Within ML-DFT (r2SCAN), Cs4P2O7 (space group P63/m) is found to have an E_f of -2.46 eV atom⁻¹.

Within ML-r2SCAN+rVV10, ZnIn2SnSb4 (space group Cm) is found to have an estimated bandgap of 0.00 eV.

Within ML-r2SCAN+rVV10, the In2CF2(0001) surface (space group R-3m) is found to have a specific surface energy of 0.16 J/m2.

Within ML-DFT (r2SCAN), La7Ag3N2 (space group Cmmm) is found to have a compression modulus of 61 GPa.

Within ML-hybrid DFT (HSE06), the AgAlSe2(101) surface (space group P4_2/m) (from the bulk band edges) is found to have an ionization potential (IP) of 6.50 eV.

Within ML-DFT (r2SCAN), a solid solution of sodium in silver at a temperature of 550 K is found to have a GB segregation free energy of -0.26 eV.

Within ML-DFT (r2SCAN), an isolated Sb solute atom in bcc W is found to have a solution energy referenced to the solute's elemental chemical potential of 2.21 eV.

Within ML-r2SCAN+rVV10 with HSE06 band edges, a film of Bi(0001) on α-silicon nitride-structured Si3N4(0001) is found to have an n-SBH of 3.97 eV.

Within ML-DFT (r2SCAN), K2Pd6B3 (space group Pm) is found to have an E_f of -0.18 eV atom⁻¹.

amorphous Te-Ge-Ga-S (25 at.% Ge, 25 at.% Ga and 12 at.% S, balance Te) was studied in ML-DFT (r2SCAN) (remark: a learned potential made the glass), where its static relative permittivity equals 18.7.

The (11-21) surface of La3Ni3Te5Au (space group P3m1) was studied in ML-RPBE, where its RPBE ΔE_ads(*H) equals -0.35 eV.

Within ML-DFT (r2SCAN), the (312) surface of In5P3S3 (space group Cm) is found to have an ionization potential (IP) of 5.92 eV.

the AgNi6S8(01-12) surface (space group R-3) was studied in ML-DFT (r2SCAN), where its specific surface energy equals 0.53 J/m2.

Within ML-r2SCAN+rVV10, the Rb3Nb2CdBiO9(010) surface (space group P-1) is found to have an ionization potential (IP) of 4.82 eV.

Within ML-r2SCAN+rVV10 with HSE06 band edges, cubic ZrO2(111) grown on orthorhombic CaB2O4(001) is found to have a valence band offset (ZrO2 relative to CaB2O4) of 0.30 eV.

Within ML-DFT (r2SCAN), CuZn on top of Ga2AsSb(001) is found to have an interfacial energy γ of 0.89 J/m2.

Within ML-r2SCAN+rVV10, Pm-3m HoRh(100) on Fd-3m Si(100), fit 2 (remark: this method failed a lab check) is found to have a separation work of 4.13 J/m2.

ScCoO3 (space group Pna21) was studied in ML-DFT (PBEsol), where its compression modulus equals 215 GPa.

Within ML-r2SCAN+rVV10, WSSe monolayer (S side down) supported on Ir(100) is found to have an unrelaxed interfacial cleavage energy of 1.65 J/m2.

amorphous silicon magnesium boron oxide (Mg/(Si+Mg+B) = 0.19, B/(Si+Mg+B) = 0.07) was studied in ML-r2SCAN+rVV10 (remark: a learned potential made the glass), where its formation energy per atom (E_form) equals -2.93 eV atom⁻¹.

Within ML-DFT (r2SCAN), NaAlSiO4 (space group I-4) is found to have a hole effective mass of 7.4 m₀.

Within ML-DFT (r2SCAN), the BaCa2BiBr3(001) surface (space group P4/mmm) is found to have a specific surface energy of 0.23 J/m2.

the Ge/In0.1875Ga0.8125As0.8125P0.1875 interface on GaAs(001) was studied in ML-HSE06+SOC (remark: this method failed a lab check), where its conduction band offset (In0.1875Ga0.8125As0.8125P0.1875 relative to Ge) equals -0.06 eV.

cubic LaB6(111) on top of hexagonal GaS(0001) was studied in ML-r2SCAN+rVV10 with HSE06 band edges (remark: this method failed a lab check), where its n-SBH equals 0.17 eV.